Rough figures, taken from calculations and perturbed at random.

Checked the approximate DFT-r2SCAN ΔE_seg (deepest site) for aluminum in palladium at 800 K and got -0.50 eV.
The approximate DFT-r2SCAN value of the lowest calculated energy vs. the NN pair (charge +2, separation 3.74 Å) for F on N's site next to Sc on Ga's site in wurtzite GaN (P63mc) is about 0.46 eV.
For Ta_i migration in ordered ferroelectric Hf0.5Zr0.5O2 (2+ charge state, unpaired electrons: 1), the approximate DFT-r2SCAN activation barrier for migration along the (0 1 0) plane (upper bound) is 2.58 eV.
The entry for the orthorhombic GeS(001)/cubic HfO2(110) heterointerface records the approximate r²SCAN+rVV10 with HSE06 band edges valence band offset of GeS with respect to HfO2 as 1.97 eV.
Density functional theory with approximate r²SCAN with HSE06 band edges puts the ΦBn for AlGaSb2(110) covered by TiRh3 (remark: this method failed its lab check) at 0.96 eV.
Approximate DFT-HSE06 | Al on Ga's site next to a vacancy of In in InGaZnO4 (P2/m, an ordered alloy) (remark: the host may rearrange around Al_Ga–v_In(0); Al_Ga–v_In(-2) can rearrange into a lower defect; Al_Ga–v_In can rearrange into a lower defect) | Ec − ε(2−/0) | 1.34 eV
We consider P6/mmm SrPd5(11-21) on 4H SiC(10-10) (remark: this method failed a lab check: a barrier's change between two metals on one substrate), for which the approximate r²SCAN+rVV10 with HSE06 band edges ΦBp is about 1.4 eV.
We consider the junction between BaTi0.5Ge0.5O3 and LaGa0.5In0.5O3, coherently strained to (001)-oriented LaScO3 (remark: this method failed a lab check: barrier for electrons), for which the approximate dielectric-dependent hybrid with spin–orbit coupling conduction band offset of LaGa0.5In0.5O3 with respect to BaTi0.5Ge0.5O3 is about 0.83 eV.
Question: For the complex formed by a vacant selenium site and phosphorus replacing selenium in 2H-tungsten diselenide, what is the lowest calculated energy vs. the NN pair (charge -1, separation 4.93 Å) in approximate DFT-r2SCAN? Answer: 0.0 eV.
Approximate DFT-r2SCAN | substitutional Ga on Ge or Si sites at the Ge/Si(110) interface (0.8×10¹⁴ per cm²) | interface segregation energy E_seg with respect to bulk Si | about -0.39 eV
Here the ΦBn for the cubic LaMg2(100)/cubic NaF(100) interface (remark: this method failed a lab check: a barrier's change between two metals on one substrate) is given by approximate r²SCAN+rVV10 with HSE06 band edges as about 1.8 eV.
For the migration energy barrier along the [0 1 0] direction for Ti migration by the vacancy mechanism in NiSi (Pnma, orthorhombic, on Ni's site, paired with a vacancy of Ni) (remark: The lowest form has the vacancy as far from the guest as the definition allows, so they may repel, and be kept together only by the definition), the approximate DFT-r2SCAN value is 1.96 eV.
For a system consisting of H_i migration in zinc-blende aluminum arsenide (1+ charge state), the approximate DFT-r2SCAN E_mig for 3D diffusion is 0.12 eV.
The ε(2−/−) − Ev for the complex formed by the carbon self-interstitial and germanium replacing silicon in 4H-silicon carbide, according to approximate DFT-HSE06, is 2.71 eV.
What does approximate r²SCAN+rVV10 with HSE06 band edges give for the conduction band offset of MoSeTe with respect to PdSe2 of the MoSeTe/PdSe2 vdW heterojunction? 0.71 eV.
With the approximate DFT-HSE06 functional, the binding energy Eb (energy cost of separating the pair) for neutral pair from neutral constituents for the complex formed by yttrium replacing hafnium and indium replacing hafnium in monoclinic hafnium oxide (P21/c) (remark: the host may rearrange around In_Hf–Y_Hf(0)) works out to about 1.15 eV.
Going by approximate DFT-r2SCAN, the upper limit of the migration energy for three-dimensional diffusion for N migration by the vacancy mechanism in ZnO (P63mc, wurtzite, on O's site, paired with a vacancy of O, charge +1) should be 1.79 eV.
Evaluating the band line-up shift (GaAs minus Ge) for interstitial oxygen at the interface of GaAs grown on (001)-oriented germanium (0.78×10¹⁴ per cm²) (remark: a nearly equal site gives another shift) with approximate DFT-r2SCAN gives 0.0 eV.
